Approximate values: calculated results with some random noise added.

For the lowest calculated energy vs. the NN pair (charge 0, separation 4.52 Å) for the Ga-P pair (Ga_Si–P_Si) in c-elemental silicon, the approximate DFT (r2SCAN) value is about 0.4 eV.
The predicted lowest calculated energy vs. the NN pair (charge -1, separation 3.61 Å) for the Ga-vacancy pair (Ga_Si–V_C) in 4H-carborundum (P63mc), using approximate DFT (r2SCAN), is 1.07 eV.
As for Na on Mg's site next to Ti on Mg's site in MgO (Fm-3m), the lowest calculated energy vs. the NN pair (charge +1, separation 4.21 Å) with approximate DFT (r2SCAN) comes out at about 0.07 eV.
For reference, the approximate DFT (r2SCAN) lowest calculated energy vs. the NN pair (charge -2, separation 3.08 Å) for the C-Mg pair (C_N–Mg_Al) in 2H-aluminium nitride is -0.7 eV.
Going by approximate DFT (r2SCAN), the lowest calculated energy vs. the NN pair (charge -1, separation 3.61 Å) for the F-Mg pair (F_O–Mg_Zr) in monoclinic zirconium oxide should be about 0.51 eV.
Question: For the Al-F pair (Al_Hf–F_O) in ordered Hf0.5Zr0.5O2 (Pc, an ordered alloy), what is the lowest calculated energy vs. the NN pair (charge 0, separation 4.45 Å) in approximate DFT (r2SCAN)? Answer: about 0.13 eV.
For the Mg-Ta pair (Mg_Zr–Ta_Zr) in monoclinic zirconium oxide, approximate DFT (r2SCAN) gives the lowest calculated energy vs. the NN pair (charge -1, separation 4.56 Å) as about 0.05 eV.
We report the approximate DFT (r2SCAN) lowest calculated energy vs. the NN pair (charge +1, separation 4.01 Å) for N on Ge's site next to Si on Ge's site in diamond-cubic Ge (Fd-3m) as 0.2 eV.
The approximate DFT (r2SCAN) prediction for the lowest calculated energy vs. the NN pair (charge 0, separation 4.41 Å) of the Ge-N pair (Ge_Ga–N_O) in β-gallia (C2/m) is 0.63 eV.
For the C-Ta pair (C_O–Ta_Hf) in ferroelectric orthorhombic hafnium dioxide, we find the approximate DFT (r2SCAN) lowest calculated energy vs. the NN pair (charge -1, separation 4.18 Å) to be about 0.85 eV.
For the N-W pair (N_O–W_In) in c-indium sesquioxide, we find the approximate DFT (r2SCAN) lowest calculated energy vs. the NN pair (charge +2, separation 4.98 Å) to be 1.15 eV.
This section concerns the N-Ti pair (N_O–Ti_Hf) in monoclinic hafnium dioxide (P21/c), whose lowest calculated energy vs. the NN pair (charge -1, separation 4.24 Å) in approximate DFT (r2SCAN) is about 0.55 eV.
The approximate DFT (r2SCAN) lowest calculated energy vs. the NN pair (charge +1, separation 3.53 Å) for S on O's site next to Zr on Ga's site in beta-Ga2O3 (C2/m) is -0.53 eV.
